Machine-learning estimates, not calculations

K(110) on Y-ended YB2(0001) (aluminium diboride structure)
functional: estimated r2SCAN+rVV10
remark: this method has passed no lab check, and failed one on pairs that react
work of separation W_sep: 0.58 J/m²

TiB(101) covered by CoAl(110)
functional: estimated r2SCAN+rVV10
remark: this method has passed no lab check, and failed one on pairs that react
work of separation W_sep: 3.44 J/m²